Estimated by a model fitted to DFT

| formula | method | remark | work of separation [J/m²] |
|---|---|---|---|
| P21/c La2SiO5(100) on R-3 BaSnF6(10-10) | surrogate r2SCAN+rVV10 | - | 0.47 |
| hexagonal Re(0001) on a tetragonal Ni₃P(110) substrate | surrogate r2SCAN+rVV10 | - | 3.71 |
| hexagonal Sr(101̄1) on an orthorhombic Rb₂P₃(111) substrate | surrogate r2SCAN+rVV10 | this method failed a lab check: work of separation | 0.77 |
| I4/mcm Zr2Si(001) on I4/mmm Mn2Au(001) | surrogate r2SCAN+rVV10 | - | 3.43 |
| R-3m NaInSe2(10-14) on Pbca ZnSb(100) | surrogate r2SCAN+rVV10 | - | 0.29 |
| tetragonal Ta₃B₂(110) on a rhombohedral Ni₃C(101̄4) substrate | surrogate r2SCAN+rVV10 | - | 5.2 |
| tetragonal FePd(101) on a perovskite YScO₃(110) substrate | surrogate r2SCAN+rVV10 | this method failed a lab check: work of separation | 1.24 |
| Rh(001) in contact with B-terminated MgB₂(0001) | surrogate r2SCAN+rVV10 | this method has passed no lab check, and failed one on pairs that react | 5.62 |